Approximate values: calculated results with some random noise added.

The approximate r²SCAN number for the segregation energy (from the interior of Si0.75Ge0.25) of the Si0.75Ge0.25/Si(001) heterostructure with an interfacial Ge or Si atom replaced by In (0.84×10¹⁴ per cm²) (remark: the alloy is an ordered stand-in) is 0.1 eV.
This section concerns interstitial N adjacent to interstitial N (N_i–N_i) in m-hafnium(IV) oxide, whose transition level above valence band (+2/0) in approximate r²SCAN is 0.8 eV.
For the 2D heterostructure PtSTe/MoxW1−xSe2 (x = 0.75) (remark: this method failed a lab check: barrier for holes), the hole barrier from the lower sheet into the upper at the approximate r2SCAN+rVV10 with HSE06 band edges level of theory is -0.41 eV.
Going by approximate r²SCAN, the binding energy (positive if they attract) (Ag_Cd(-1) + Ga_Cd(+1) → Ag_Cd–Ga_Cd(0)) for a Ga-on-Cd substitution adjacent to an Ag-on-Cd substitution (Ga_Cd–Ag_Cd) in zinc blende cadmium(II) telluride (F-43m) should be about 0.3 eV.
Note that the approximate HSE06 binding energy (positive if they attract) (between neutral defects) for interstitial Cr adjacent to a B substitutional (Cr_i–B_Si) in diamond cubic elemental silicon (Fd-3m) is 2.08 eV.
Using approximate r²SCAN, we find that the binding energy (positive if they attract) (S_C(0) + C_i(-1) → S_C–C_i(-1)) for S on C's site next to interstitial C in 4H-SiC (P63mc) (remark: S_C–C_i(-1) has rearranged away from the named sites) is about 2.14 eV.
We consider O on F's site in CaF2 (Fm-3m) (remark: the host may rearrange around O_F(+2); the host may rearrange around O_F(+1)), for which the approximate HSE06 transition level above valence band (+2/+1) is about 1.0 eV.
